Approximate values from a learned model (not simulated directly).

compound & symmetry & system & theory & remark & result \\
\hline
β-Al0.25In0.5Ga1.25O3/β-In0.25Ga1.75O3 on β-AlGaO3(001) & - & - & an ML model of a dielectric-dependent hybrid + spin-orbit coupling & this method failed a lab check & valence band discontinuity ΔEv (positive if higher in β-Al0.25In0.5Ga1.25O3) 0.21 eV \\
Ce4O4I3Br & P4mm & - & ML-r2SCAN+rVV10 & - & formation energy -3.07 eV/atom \\
BiIn3Te6 & P-31c & - & ML-r2SCANh & - & formation energy -0.39 eV/atom \\
Ca6Cu2TeAs2S3 & C2/m & (10-1) slab & ML-r2SCAN+rVV10 & - & ionization energy 3.65 eV \\